Surrogate-model predictions

When I4/mcm Hf2Si(101) on P6/mmm CoSn(10-10) is calculated with ML-predicted r2SCAN+rVV10, the work per unit area to separate the interface into two free surfaces is 3.38 J/m^2.

When Ni<sub>5</sub>Ge<sub>3</sub>(110)/WC(10-11) is calculated with ML-predicted r2SCAN+rVV10, the work per unit area to separate the interface into two free surfaces is 3.79 J/m^2.